Approximate values from a learned model for materials that may not exist

compound; symmetry; case; method; result
AlNiLi2 (111) surface; F-43m, No. 216; -; ML-RPBE; DFT (RPBE) adsorption energy for H* -0.49 eV
Sr3Be2O5; P21/c; (100) surface, from the bulk band edges; ML-DFT-HSE06; valence band maximum below the vacuum level 4.92 eV